Estimated by a model fitted to DFT

formula & case & theory & pair binding energy (> 0 is attractive) for (In_Si–O_i)^{3-} from In_Si^{-} + O_i^{2-} [eV] \\
\hline
4H-carborundum & (O_i + In_Si) complex & ML-predicted DFT-HSE06 & -0.71 \\